Task: estimate the ML-r²SCAN and HSE06 result for CrIn2CO8 [#65].
Answer: static dielectric constant 21.3

Task: estimate the ML-r2SCAN result for ZrMg2O4 [#74].
Answer: shear modulus 72 GPa

Q: What does ML-r²SCAN+rVV10 give for a-Sb-S-Te (43 at.% S and 9 at.% Te, balance Sb) (remark: a learned potential made the glass)?
A: The density is 4.71 g/cm³.

Q: What does ML-r²SCAN+rVV10 with HSE06 band edges give for a titanium dioxide (101) (I4_1/amd)/rhombohedral gallium oxide (0001) heterostructure?
A: The valence offset (film less substrate) is -0.52 eV.

Q: What does ML-r2SCAN give for Mn8Ga2Al7Nb [P4/nmm]?
A: The predicted band gap is 0.00 eV.

Q: What does ML-r2SCAN give for PtPdY [#63]?
A: The formation energy is -1.05 eV per atom.

Task: estimate the ML-HSE06 with spin–orbit coupling result for a Mg0.5Cd0.5Te/Hg0.375Cd0.625S0.3125Te0.6875 heterostructure, strained to CdTe (001) (remark: this method failed a lab check).
Answer: electron barrier from the first layer into the second -1.19 eV

Q: What does ML-r²SCAN+rVV10 with HSE06 band edges give for a film of copper(110) on sodium fluoride (100) (remark: this method failed a lab check)?
A: The electron barrier is 3.20 eV.